Values estimated by a neural network for materials that may not exist (not simulated directly)

Calculations on a neutral vacant silicon site (Vac_Si) in cubic Y6InSi2 (yttrium indium silicide) in F-43m (Si-rich conditions) with ML-DFT-r2SCAN yield a defect formation energy of 2.89 eV.

Calculations on a neutral Se vacancy in RbFr2BiSe3 in P213 (Se-rich) with ML-r2SCAN+rVV10 yield a defect formation energy of 2.26 eV.

With ML-DFT-r2SCAN, we obtain for a neutral vacant zinc site (Vac_Zn) in hexagonal YZnGe (yttrium zinc germanide) in P63/mmc (Zn-rich conditions) a defect formation energy of 0.90 eV.

With ML-DFT-r2SCAN, we obtain for a neutral vacant vanadium site (Va_V) in triclinic V7PtSi8 (vanadium platinum silicide) in P-1 (V-rich conditions) a defect formation energy of 2.14 eV.

Calculations on a neutral vacant lanthanum site (Vac_La) in orthorhombic CaLaCr2O6 (calcium lanthanum chromium oxide) in Pmn21 (La-rich conditions) with ML-DFT-r2SCAN yield a defect formation energy of 10.12 eV.

Calculations on a neutral Cr vacancy in Li2CrO4 in Pnma (Cr-rich) with ML-DFT-r2SCAN yield a defect formation energy of 10.41 eV.

Calculations on a neutral vacant oxygen site (Vac_O) in hexagonal MgY12O19 (magnesium yttrium oxide) in P63/mmc (O-rich conditions) with ML-DFT-r2SCAN yield a defect formation energy of 6.64 eV.

Calculations on a neutral vacant oxygen site (Vac_O) in orthorhombic CuMnCrO4 (copper manganese chromium oxide) in Imma (O-rich conditions) with ML-DFT-HSE06 yield a defect formation energy of 3.53 eV.

Calculations on a neutral vacant oxygen site (Vac_O) in orthorhombic Na2O3Si in Cmc21 (O-rich conditions) with ML-DFT-HSE06 yield a defect formation energy of 5.80 eV.

Calculations on a neutral vacant sulfur site (Vac_S) in monoclinic B2BiGeH8NS4 in P21 (S-rich conditions) with ML-r2SCAN+rVV10 yield a defect formation energy of 2.05 eV.

Calculations on a neutral La vacancy in CaLa2ZrSe6 in C2/c (La-rich) with ML-r2SCAN+rVV10 yield a defect formation energy of 7.82 eV.

With ML-r2SCAN+rVV10, we obtain for a neutral vacant tellurium site (Vac_Te) in triclinic AgFe3In4Te8 (silver iron indium telluride) in P1 (Te-rich conditions) a defect formation energy of 2.16 eV.

Calculations on a neutral vacant yttrium site (Vac_Y) in monoclinic Y3Ga2N5 (yttrium gallium nitride) in P21/c (Y-rich conditions) with ML-DFT-r2SCAN yield a defect formation energy of 8.31 eV.

Calculations on a neutral vacant strontium site (Vac_Sr) in hexagonal As3Rh6SbSr in P-6m2 (Sr-rich conditions) with ML-DFT-r2SCAN yield a defect formation energy of 3.12 eV.

With ML-DFT-r2SCAN, we obtain for a neutral vacant nitrogen site (Vac_N) in tetragonal La5NSn2Te in P4/mmm (N-rich conditions) a defect formation energy of 3.15 eV.

With ML-DFT-r2SCAN, we obtain for a neutral Rh vacancy in RhMn3 in Pm-3m (Rh-rich) a defect formation energy of 2.56 eV.